Approximate values from a learned model for known or invented materials.

Calculations on Na2NiF6 [P42/mnm, #136] with ML-r²SCAN+U yield an energy separation to the next conduction band of the same spin of 0.00 eV. With ML-r²SCAN+U, we obtain for CsPuSi2O7 [P4/mbm, #127] an energy separation to the next conduction band of the same spin of 0.01 eV. With ML-r2SCAN, we obtain for CuCd2(VO4)2 [P-1] an energy separation to the next conduction band of the same spin of 0.68 eV. With ML-r²SCAN+U, we obtain for NiMn2Mo3(PO4)6 [R3, #146] an energy separation to the next conduction band of the same spin of 0.03 eV. With ML-r²SCAN+U, we obtain for NaMnO2 [P21/c, #14] an energy separation to the next conduction band of the same spin of 0.05 eV. Calculations on Mg3Co3Sb2W2O17 [C2/c, #15] with ML-r²SCAN+U yield an energy separation to the next conduction band of the same spin of 0.04 eV. With ML-r2SCAN, we obtain for Sr2Cu3F10 [C2/m, #12] an energy separation to the next conduction band of the same spin of 0.02 eV. With ML-r2SCAN, we obtain for Au9GdSi4Se12 [C2] an energy separation to the next conduction band of the same spin of 0.16 eV. With ML-r2SCAN, we obtain for In2SbCrSe6 [C2/c, #15] an energy separation to the next conduction band of the same spin of 0.03 eV. With ML-r²SCAN+U, we obtain for K5V3N6 [P3121, #152] an energy separation to the next conduction band of the same spin of 0.03 eV. With ML-r²SCAN+U, we obtain for NiFe2SiO6 [Pbca, #61] an energy separation to the next conduction band of the same spin of 0.00 eV. Calculations on Rb2BaNiF6 [I4/mmm, #139] with ML-r²SCAN+U yield an energy separation to the next conduction band of the same spin of 0.05 eV. Calculations on Ge3Mo2O9 [P4/ncc, #130] with ML-r²SCAN+U+rVV10 yield an energy separation to the next conduction band of the same spin of 0.08 eV. Calculations on MnSc3O6 [R-3] with ML-r2SCAN yield an energy separation to the next conduction band of the same spin of 0.02 eV. With ML-r2SCAN, we obtain for Sr6Dy2Co2Pb2O15 [P1] an energy separation to the next conduction band of the same spin of 0.58 eV. With ML-r²SCAN+rVV10, we obtain for Li2NpSnBr8 [P-1] an energy separation to the next conduction band of the same spin of 0.05 eV.